# Estimates from a network trained on simulations for known or invented materials

Compound & Space group & Method & Result \\
\hline
BaAl2C2 & Ccce & ML-r²SCAN & average linear thermal expansion coefficient at 300 K 8 ppm/°C \\
RbNaAsOsO$_{8}$ & C2, monoclinic & ML-r2SCAN, quasi-harmonic to first order & r²SCAN orientation-averaged coefficient of linear thermal expansion at 300 K 17 ppm/°C \\
CaMgO$_{2}$ & No. 166 & ML-r2SCAN, quasi-harmonic to first order & r²SCAN orientation-averaged coefficient of linear thermal expansion at 300 K 12 ppm/°C \\
Mn$_{4}$NbRu & No. 216 & ML-r2SCAN, quasi-harmonic to first order & r²SCAN orientation-averaged coefficient of linear thermal expansion at 300 K 11 ppm/°C \\
Fe$_{3}$Ni$_{2}$ & No. 139 & ML-r2SCAN, quasi-harmonic to first order & r²SCAN orientation-averaged coefficient of linear thermal expansion at 300 K 12 ppm/°C \\
Ag$_{2}$CdGeSe$_{4}$ & No. 121 & ML-r²SCAN & average linear thermal expansion coefficient at 300 K 6 ppm/°C \\
CsDyZnPo3 & Cmcm & ML-r2SCAN+rVV10, quasi-harmonic to first order & r²SCAN orientation-averaged coefficient of linear thermal expansion at 300 K 21 ppm/°C \\
Ti4Os2N & Fd-3m & ML-r2SCAN, quasi-harmonic to first order & r²SCAN orientation-averaged coefficient of linear thermal expansion at 300 K 7 ppm/°C \\
F$_{3}$FeLi & No. 36 & ML-r²SCAN & average linear thermal expansion coefficient at 300 K 22 ppm/°C \\
Sr3ZrSe5 & P21/c & ML-r2SCAN+rVV10 & average linear thermal expansion coefficient at 300 K 14 ppm/°C \\
Cr$_{3}$LuMn$_{2}$Se$_{8}$ & No. 166 & ML-r2SCAN, quasi-harmonic to first order & r²SCAN orientation-averaged coefficient of linear thermal expansion at 300 K 8 ppm/°C \\
Ag$_{2}$CuGe$_{2}$HfPd$_{6}$ & No. 194 & ML-r²SCAN & average linear thermal expansion coefficient at 300 K 14 ppm/°C \\
Ir2In & Pnma & ML-r²SCAN & average linear thermal expansion coefficient at 300 K 9 ppm/°C \\
GeInLa$_{2}$ & No. 97 & ML-r2SCAN, quasi-harmonic to first order & r²SCAN orientation-averaged coefficient of linear thermal expansion at 300 K 13 ppm/°C \\
CFeZr & No. 189 & ML-r2SCAN, quasi-harmonic to first order & r²SCAN orientation-averaged coefficient of linear thermal expansion at 300 K 7 ppm/°C \\
S$_{2}$SiTe$_{2}$Y$_{6}$ & No. 123 & ML-r2SCAN, quasi-harmonic to first order & r²SCAN orientation-averaged coefficient of linear thermal expansion at 300 K 12 ppm/°C \\